Q: What does ML-r2SCAN+rVV10 with HSE06 band edges give for a film of cubic RuAl(100) on half-Heusler ZrCoBi(100) (remark: this method failed a lab check)?
A: The n-SBH is 0.44 eV.

Task: estimate the ML-r2SCAN+rVV10 with HSE06 band edges result for a film of H-phase Ti$_{2}$AlN(0001) on hexagonal NaO(10$\bar{1}$0) (remark: this method failed a lab check).
Answer: n-SBH 1.12 eV